Machine-learning estimates, not calculations

Zn(0001) on CaO(001) (rock salt structure); surrogate r2SCAN+rVV10 (remark: this method failed a lab check: a work of adhesion's change between two substrates); work of separation: 0.75 J/m²
PtSn2(110) [Fm-3m]/Ti3O(0001) [P-31c] stack; surrogate r2SCAN+rVV10; work of separation: 3.1 J/m²
PrHg(111) [Pm-3m]/BaCO3(100) [Pnma] stack; surrogate r2SCAN+rVV10 (remark: this method failed a lab check: work of separation); work of separation: 1.02 J/m²
NiB(010) [Cmcm]/TiSi2(111) [Fddd] stack; surrogate r2SCAN+rVV10; work of separation: 2.25 J/m²
MnTiO3(0001) [R-3]/Al4CO4(110) [Cmc2_1] stack; surrogate r2SCAN+rVV10; work of separation: 1.48 J/m²
Sc3InN(111) [Pm-3m]/HfB2(0001) [P6/mmm] stack; surrogate r2SCAN+rVV10; work of separation: 5.64 J/m²
Be(0001) [P6_3/mmc]/SiO2(101) [P4_12_12] stack; surrogate r2SCAN+rVV10 (remark: this method failed a lab check: work of separation); work of separation: 2.19 J/m²
Mn2Au(103) [I4/mmm]/FePd(101) [P4/mmm] stack; surrogate r2SCAN+rVV10; work of separation: 3.05 J/m²
MgAu(110) [Pm-3m]/Ti2GaN(0001) [P6_3/mmc] stack; surrogate r2SCAN+rVV10; work of separation: 3.44 J/m²
Pd(100) [Fm-3m]/Na(100) [Im-3m] stack; surrogate r2SCAN+rVV10; work of separation: 1.91 J/m²
Ag(111) on HfGeO4(112) (scheelite structure); surrogate r2SCAN+rVV10 (remark: this method failed a lab check: a work of adhesion's change between two substrates); work of separation: 1.13 J/m²
Al(111) [Fm-3m]/W(100) [Pm-3n] stack; surrogate r2SCAN+rVV10; work of separation: 4.36 J/m²
Fm-3m Cu(110) on R-3c Ni3C(01-12); surrogate r2SCAN+rVV10; work of separation: 4.13 J/m²
CuS2(100) [Pa-3]/RuS2(100) [Pa-3] stack; surrogate r2SCAN+rVV10 (remark: this method failed a lab check: work of separation); work of separation: 1.27 J/m²
Zn2SnO4(010) [Imma] [spinel (110)]/MgRh2O4(110) [Fd-3m] stack; surrogate r2SCAN+rVV10; work of separation: 2.86 J/m²
RbTbSe2(10-11) [R-3m]/ZnGeN2(100) [Pna2_1] stack; surrogate r2SCAN+rVV10; work of separation: 0.61 J/m²
BaSnO3(100) [Pm-3m]/As2Se3(010) [P2_1/c] stack; surrogate r2SCAN+rVV10; work of separation: 0.45 J/m²
TmAu(111) [Pm-3m]/RbLaO2(0001) [R-3m] stack; surrogate r2SCAN+rVV10 (remark: this method failed a lab check: work of separation); work of separation: 0.42 J/m²
Ti8C5(0001) [R-3m]/Ti2O(0001) [P-3m1] stack; surrogate r2SCAN+rVV10; work of separation: 5.78 J/m²
Hf5Al3N(0001) [P6_3/mcm]/CoGa(111) [Pm-3m] stack; surrogate r2SCAN+rVV10; work of separation: 4.51 J/m²
Ti3InN(100) [Pm-3m]/KSnAs(10-10) [P6_3mc] stack; surrogate r2SCAN+rVV10 (remark: this method failed a lab check: work of separation); work of separation: 1.9 J/m²
CoSi2(111) [Fm-3m]/YbPd(110) [Pm-3m] stack; surrogate r2SCAN+rVV10; work of separation: 2.8 J/m²
Al(001) on a CaF2(110) substrate; surrogate r2SCAN+rVV10 (remark: this method failed a lab check: a work of adhesion's change between two substrates); work of separation: 0.4 J/m²
Co2B(211) [I4/mcm]/BaGeO3(001) [P2_12_12_1] stack; surrogate r2SCAN+rVV10 (remark: this method failed a lab check: work of separation); work of separation: 0.87 J/m²